Estimates, from a fitted model

# ML-estimated band gap energy [eV]
HO$_2$Sb is 3.43
Al$_2$GeO$_5$ is 7.10
NaI$_{0.92}$Cl$_{0.08}$ is 5.71
BiRb$_4$Se$_7$V$_3$ is 0.65
GeSTe is 1.58
Cs$_2$Hg$_3$Te$_4$ is 1.82
O$_{15}$P$_4$Pd$_2$SiSr is 2.43
Zn0.75Cu1.25O is 1.98
Cd$_{0.75}$Cu$_{0.25}$Cr$_2$S$_4$ is 1.37
Na2V2CaO7 is 3.22
Cd$_2$GeSe$_4$ [I$\bar{4}$] is 1.84
Cs2ZnSi3S8 is 4.23
Na4WO5 is 3.84
NaLaIn4Se8 is 1.77
PdS$_3$Si is 2.04
Zn0.9Se0.95Ga0.1P0.05 is 2.38
AlBaOP [P6$_3$mc] is 2.46
Sr$_3$Ge$_{0.3}$Si$_{0.7}$O is 0.78
MnMo$_2$O$_5$ is 1.45
GaCu0.8K0.2Se2 is 1.64
AsSeBr is 2.02
CsO$_8$Se$_3$Y is 4.59
WRe0.001Se1.999 [P63/mmc] is 1.53
Mg$_{0.25}$Ni$_{0.75}$SnB$_2$O$_6$ is 4.20